# Surrogate-model predictions for materials that may not exist

TaCo8Si26Ni27Sn (space group P3) | ML-DFT-r2SCAN | bulk modulus 206 GPa
intermetallic MnCd2In4Pb2 (space group P-1) | ML-DFT-r2SCAN | bulk modulus 44 GPa
silver telluride Ag5Te4 (space group I4/m) | ML-DFT-r2SCAN | bulk modulus 44 GPa
Ti3N2S (space group P63/mmc) | ML-DFT-r2SCAN | bulk modulus 228 GPa
lanthanum rhenium oxide La3Re5O22 (space group R-3) | ML-DFT-r2SCAN | bulk modulus 19 GPa
iron zirconium oxide Fe2ZrO5 (space group R3m) | ML-r²SCAN+U | bulk modulus 176 GPa
intermetallic LaCa3 (space group P63/mmc) | ML-DFT-r2SCAN | bulk modulus 19 GPa
copper manganese telluride Cu2MnTe2 (space group F-43m) | ML-DFT-r2SCAN | bulk modulus 64 GPa